| formula | space group | case | method | remark | result |
|---|---|---|---|---|---|
| film of WSi2 (001) (I4/mmm) on Mg3P2 (110) (Ia-3) | - | - | ML-r²SCAN+rVV10 with HSE06 band edges | this method failed a lab check | n-type barrier height 0.5 eV |
| LaHfIn2Se4 | P2/m | - | ML-r²SCAN+rVV10 | - | estimated band gap Eg 0.0 eV |
| Ag16Ba7RaS16 | I41/amd, tetragonal | - | ML-r2SCAN meta-GGA | - | hole effective mass 1.6 mₑ |
| FrCu2IBr2 | C2 | - | ML-r²SCAN+rVV10 | - | average electron effective mass 0.3 mₑ |
| junction between KTaO3 and LaScO3 on a (001) La0.5Bi0.5Sc0.5Lu0.5O3 substrate | - | - | an ML model of a dielectric-dependent hybrid+SOC | this method failed a lab check | valence band lineup (KTaO3 measured from LaScO3) 0.1 eV |
| AlBiScTe3 | P-3m1, trigonal | V_Sc defect | ML-HSE06 hybrid DFT | further charges may be stable | transition level ε(0/-1) measured from the VBM 0.1 eV |
| ordered Hf1.5Zr0.5SnC | P3m1, trigonal | - | ML-r2SCAN meta-GGA | - | ΔEf -0.8 eV per atom |
| Ag3PdY2 | Pmm2, orthorhombic | (001) surface plane | ML-r2SCAN meta-GGA | - | workfunction 3.7 eV |
| Zr5Si3 on GaN(000-1) | - | - | ML-r²SCAN with HSE06 band edges | this method failed a lab check | n-type barrier height 0.7 eV |
| SiSnBi8Se16 | P2/m | - | ML-r²SCAN+rVV10 | - | G-modulus 14 GPa |
| F6FrRb5 | C2/m, monoclinic | - | ML-r2SCAN meta-GGA | - | εs 8 |
| ML PtS2 contacted by NbS2 | - | - | ML-r²SCAN+rVV10 | - | unrelaxed work of adhesion 0.3 J/m² |
| C12H8Cl2N4Co | Fdd2, orthorhombic | - | ML-r²SCAN+rVV10 | - | average electron effective mass 11 mₑ |
| NiO6TiW | P-31c, trigonal | - | ML-HSE06 hybrid DFT | - | ε∞ 5.2 |
| B2Hf2N3Nb | P1, triclinic | - | ML-r2SCAN meta-GGA | - | ρ(300 K) 31 μΩ·cm |
| ordered Cs1.75K0.25NaErF6 | C2, monoclinic | - | ML-HSE06 hybrid DFT | 4f levels left out | estimated band gap Eg 8.4 eV |
| junction between AlAsP (P content 56.25%) and In0.125Ga0.875As0.8125P0.1875 on a (110) Ge substrate | - | - | ML-HSE06+SOC | this method failed a lab check | valence band lineup (AlAs0.4375P0.5625 measured from In0.125Ga0.875As0.8125P0.1875) -0.7 eV |
| amorphous Te58Ge21Si21 oxide | - | - | ML-r2SCAN meta-GGA | a learned potential made the glass | static relative permittivity 13 |
| ordered LiAl0.5Ga11.5GeO21 | P1, triclinic | - | ML-r²SCANh | - | ΔEf -2.1 eV per atom |
| LiGa (110) (Fd-3m)/MoSe2 (0001) (P63/mmc) interface | - | - | ML-r²SCAN+rVV10 | this method failed a lab check | work of separation W_sep 0.4 J/m² |
| melt-quenched amorphous Ge10As24Se60S6 | - | - | an ML model of a learned potential | - | mass density 4.0 g/cm^3 |
| CaSnP2 | I-42d | - | ML-r²SCAN+rVV10 | - | isotopically pure average lattice thermal conductivity at 300 K (r2SCAN, BTE) 2.0 W/m·K |
| O6Sc2TiV | R3, rhombohedral | - | ML-HSE06 hybrid DFT | - | estimated band gap Eg 1.9 eV |
| ML h-BN contacted by NbS2 | - | - | ML-r²SCAN+rVV10 | - | unrelaxed work of adhesion 0.3 J/m² |